Machine-learning estimates, not calculations

sapphire (aluminium oxide), oxygen-site phosphorus adjacent to aluminum-site carbon | ML-estimated HSE06 hybrid DFT | binding energy (positive if they attract) (between neutral defects): 5.03 eV